{"compound": "magnesium dimolybdate (MgMo2O7)", "space_group": "C2, no. 5", "method": "ML-r2SCAN+U+rVV10", "heat of formation [eV per atom]": -2.15}